Within ML-r2SCAN, the F–Hg antisite pair in Mg<sub>2</sub>HgF<sub>6</sub> (P-31m) (charge: 0) is found to have an energy to exchange two nearby atoms of 5.46 eV.
Within ML-r2SCAN, the Ti–Mg antisite pair in Mg<sub>2</sub>TiO<sub>4</sub> (P4<sub>3</sub>22) (charge: 0) is found to have an energy to exchange two nearby atoms of 0.85 eV.
Within ML-r2SCAN, the Bi–Zn antisite pair in BiZn<sub>2</sub> (P6<sub>3</sub>/mmc) (charge: 0) is found to have an energy to exchange two nearby atoms of 1.10 eV.
The Rh–Fe antisite pair in FeRh<sub>2</sub> (Pnma) (charge: 0) was studied in ML-r2SCAN, where its energy to exchange two nearby atoms equals 0.22 eV.
Within ML-r2SCAN, the Co–Ge antisite pair in SmCoGe (Pnma) (charge: 0) is found to have an energy to exchange two nearby atoms of 1.84 eV.
Within ML-r2SCAN, Co and Pt on each other's sites in CoPtP4 (P4/mmm) (charge: 0) is found to have an energy to exchange two nearby atoms of 0.12 eV.
K and Cd on each other's sites in KCd2AlSe4 (I-42m) (charge: 0) was studied in ML-r²SCAN+rVV10, where its energy to exchange two nearby atoms equals 1.62 eV.
Within ML-r2SCAN, the Sc–Ti antisite pair in Sc<sub>5</sub>TiN<sub>6</sub> (C2/m) (charge: 0) is found to have an energy to exchange two nearby atoms of -0.01 eV.